Machine-learning estimates, not calculations

HfSiO4 (space group I41/amd), In on Hf's site next to interstitial C by ML-predicted HSE06 hybrid DFT → binding energy E_b for In_Hf⁻¹ + C_i⁻³ -> (In_Hf–C_i)⁻⁴ (energy released on pairing) -0.99 eV
wurtzite AlN (space group P63mc), Y on Al's site next to interstitial Al by ML-predicted HSE06 hybrid DFT → binding energy E_b for Y_Al⁰ + Al_i⁰ -> (Y_Al–Al_i)⁰ (energy released on pairing) 0.74 eV